Estimates, from a fitted model

For each compound: ML-estimated Debye temperature [K]; ML-estimated volume per atom [Å^3]; ML-estimated formation enthalpy [eV atom⁻¹]
InVBr is 190, 23.2, -0.62
La₀.₃₁Eu₀.₆₉Cu₀.₉₇Sb₂ (#129) is 207, 24.6, -0.74
PtB₅Ir is 431, 9.25, -0.19
Lu₃Te₄Ir is 180, 28.2, -1.26
La3Fe5O12 is 460, 12.91, -2.56
Ni₀.₇Pd₀.₃ is 376, 12.22, -0.03
CoZrAs is 440, 15.17, -0.93
InCd₂LuCs₂S₆ is 190, 27.9, -1.35
RbNiIO₄·H₂O is 265, 13.77, -1.04
Mn₂Ho₃C₆ is 433, 12.69, -0.43
Ir₂La₂O₇ is 391, 12.71, -2.30
Tm2RhIn8 is 217, 22.8, -0.47
Co₂BaSb₂ is 247, 22.9, -0.47
Nb₀.₄₇Ag₀.₅₃ is 297, 17.32, 0.12
La₆CdSb₁₅ (#44) is 212, 29.8, -0.80
Co₃Sb₇ (#63) is 319, 20.9, -0.14
P₂Tl is 190, 23.5, -0.06
MoSe₁.₅₂S₀.₃Te₀.₁₆ (#194) is 258, 20.1, -0.76
Lu₄Si₂S₃O₇ is 381, 14.08, -3.16
Yb₀.₈Si₀.₂ is 160, 31.8, -0.32
Pt₂InMg₃ is 258, 18.35, -0.66
Ni₃Be₂YbAs₅ is 304, 15.17, -0.53
NbSi is 528, 15.33, -0.64
Ga₄MgLu is 290, 18.88, -0.40